Provenance: each value below was estimated by a machine-learned model emulating the named method, and none was calculated or measured. Some random noise has been added.

For the nearest-neighbour configuration of a single Cd atom replacing Ge and an interstitial Pt atom in SiGe, ML-HSE06 gives the pair stabilization energy (energy saved by combining two neutral defects into a neutral complex) as 1.9 eV.
If ML-r2SCAN is used for the Ru(0001)-on-rhombohedral perovskite-type LaAlO3(10-10) interface carrying 6.4e14 B atoms per square centimetre (remark: not checked against measurements), the resulting work of separation after relaxation is 1.72 J/m².
Property: neutral-pair binding energy (positive when the pair is more stable than its separate neutral parts); system: the La_Ge substitutional defect with the Hf interstitial as its nearest neighbour in SiGe; ML-HSE06 value: about 2.77 eV.
ML-HSE06 puts the binding energy (drop in energy from two distant neutral defects to one neutral pair) for a complex of Al at an interstitial site and the Ag_Si substitutional defect at nearest-neighbour separation in silicon at 2.75 eV.
Entry for an extra H atom between lattice sites in the interfacial region of amorphous Nb2O5/Si(001) (remark: an idealized interface; a learned potential made the glass): ML-r2SCAN segregation energy (negative when the best interface site is more stable than a site inside the semiconductor) = about -1.3 eV.
For substitutional Pd on the Hf site immediately neighbouring substitutional Ba on the Hf site in HfZrO4 (Pc), ML-HSE06 gives the pairing energy (isolated neutral defects minus neutral pair, positive if bound) as 1.09 eV.
ML-r2SCAN predicts the interfacial dopant segregation energy for the Ti interstitial at the V3Si/SiGe(001) interface (remark: an idealized interface) to be about -1.99 eV.
With exchange and correlation described by ML-r2SCAN+rVV10, the work of separation after relaxation for the Au(001)-on-ScB2(10-11) (aluminium diboride structure) interface carrying Cl at a dose of 5.7e14 cm^-2 (remark: this method has passed no lab check, and failed one on pairs that react) is 0.71 J/m2.
